Estimates, from a fitted model

# ML-estimated refractive index; ML-estimated band gap [electron volts]; ML-estimated high-frequency relative permittivity
CaP6Se10 2.9 2.12 7.6
Zn0.85Ni0.15CO3 1.8 4.82 3.13
AgBaFe3O10Se2 2.1 2.00 4.43
La2ZnPdO6 2.5 1.71 5.8
NbCd3AsCl8 2.1 2.25 4.28
Zn0.1104Ba0.4416Cd0.273Sr0.175F2 1.5 7.00 2.28
GaSbSe3 3.2 1.62 8.9
SrSi6ON8 (Imm2) 2.0 4.30 3.98
AgLi3BrN 2.1 2.36 4.12
SnH8Br6N2 1.8 2.87 3.20
SrSm2CoO5 2.1 2.22 4.30
KZn4Sb3 3.8 0.39 12.4
BrOY 2.0 5.78 3.88
Cr3Cs2O12Zn2 1.9 2.25 3.43
Tl0.7Cs0.3I 2.2 2.96 4.76
Mn3FeO4 2.2 3.02 4.92